Rough figures, taken from calculations and perturbed at random

approximate HSE06 predicts that the Ti_Hf-H_i pair in hafnon, HfSiO4 has a distance of the +1/0 level below the conduction band of 3.85 eV. approximate r2SCAN predicts that Ar in interstitial configuration in the 0 charge state in GaAs (F-43m) (zinc-blende) has a diffusion barrier (in all three dimensions) of 1.28 eV. approximate HSE06 gives interstitial Cu directly beside Ge at a site normally held by Si in silicon a binding energy (attraction positive) for Ge_Si(0) + Cu_i(0) → Ge_Si–Cu_i(0) of -0.25 eV. approximate r2SCAN predicts that Al in interstitial configuration in the +3 charge state in MgO (rock-salt) has an activation energy for migration (in all three dimensions) of 1.62 eV. approximate HSE06 gives La on Ca's site next to a vacancy of F in fluorite CaF2 (remark: La_Ca–v_F(+2) is lower with its parts further apart) a binding energy of the pair in charge state +2 of -0.83 eV. approximate HSE06 gives the O vacancy immediately neighbouring C substituting for O in polar orthorhombic HfO2 a 0/-2 charge-state transition energy above the VBM of 3.87 eV. approximate HSE06 predicts that the Fe-on-Ga substitution as a nearest neighbour of the V_N defect in wurtzite GaN (P63mc) has a binding energy of the complex formed via Fe_Ga(0) + v_N(+2) → Fe_Ga–v_N(+2) of 0.55 eV. approximate HSE06 gives nitrogen at an oxygen site beside a Mg_Zr substitution in monoclinic ZrO2 (P21/c) a +3/+2 level relative to the VBM of 1.73 eV. approximate HSE06 predicts that a complex of an aluminum atom occupying a carbon site and silicon substituting for carbon in diamond has a position of the 0/-1 level above the VBM of 3.2 eV. approximate HSE06 gives a vacant C site paired with a vacancy on the C site in 4H-SiC a Fermi-level-dependent binding energy at the valence band's top of -0.89 eV. approximate HSE06 gives As in place of one Si atom paired with substitutional As on the Si sublattice in SiGe, ordered as zinc blende (the real alloy is random) (remark: As_Si–As_Si can rearrange into a lower defect) a binding energy in the neutral charge state of 0.03 eV. approximate HSE06 predicts that the nearest-neighbour pair of a vacant S site and the H_i defect in bulk 2H-MoS2 has a binding energy for E_F pinned at the conduction band's bottom of 1.89 eV. approximate HSE06 predicts that Sc on the Al sublattice directly beside one Ca atom in place of a host Al atom in wurtzite AlN has a fixed-charge binding energy for Ca_Al(0) + Sc_Al(0) → Ca_Al–Sc_Al(0) of 0.43 eV. approximate HSE06 gives Hf on Al's site next to Si on Al's site in theta-Al2O3 (C2/m) a location of ε(-1/-2) above the valence band edge of 5.88 eV. approximate HSE06 predicts that the nearest-neighbour pair of substitutional Ga on the Si site and Ga on the Si sublattice in alpha-quartz SiO2 has a binding energy at E_F = the conduction band's bottom of -1.24 eV. approximate r2SCAN predicts that interstitial Ru diffusion in YOF (R-3m) (rhombohedral, charge +1, unpaired electrons: 1) (remark: The lowest form's or the saddle's largest moves, in the smaller cell and then in HSE06, add up to over 0.8 Å, so HSE06's value is less sure) has an energy barrier for diffusion (excluding formation) (within the (0 0 1) plane) of 3.37 eV. approximate HSE06 gives an O vacancy beside substitutional Mg on the Al sublattice in rhombohedral LaAlO3 a binding energy of the neutral pair of 4.16 eV. approximate HSE06 predicts that a Li atom at an interstitial site beside C replacing an O atom in monoclinic Ga2O3 (remark: the host may rearrange around C_O–Li_i(+3)) has a transition level for +3/+1 relative to the VBM of 1.98 eV. approximate HSE06 predicts that Ga migration by the interstitial mechanism in Y3Al5O12 (Ia-3d) (garnet, charge +3) has an activation energy for migration (in all three dimensions) of 1.23 eV. approximate HSE06 predicts that the first-neighbour pair formed by Mg on the Ga sublattice and a single H interstitial in zinc-blende GaP has a binding energy (attraction positive) for Mg_Ga(-1) + H_i(+1) → Mg_Ga–H_i(0) of 1.07 eV. approximate HSE06 gives a complex of Al on the B site and a B vacancy in hexagonal BN (remark: Al_B–v_B(0) has rearranged away from the named sites) a ε(0/-1) above the valence band maximum of 3.01 eV. approximate HSE06 predicts that Sn replacing an In atom paired with Zn at an In site in bixbyite In2O3 (Ia-3) has a complex binding energy, Sn_In(+1) + Zn_In(-1) → Sn_In–Zn_In(0) of -0.02 eV. approximate HSE06 gives the Ga_Zn-In_Zn complex in wurtzite ZnO a binding energy with the Fermi level at the valence band's top of -0.55 eV. approximate r2SCAN predicts that substitutional In on the Ti sublattice diffusing with a Ti vacancy in TiC (rock-salt) (remark: The search reached its limit of time before it had tried every likely hop, so a lower path is likelier than usual; The C atoms round a vacancy of Ti can bond to each other in many ways, of which a search meets only some) has a migration barrier (in all three dimensions) of 5.72 eV.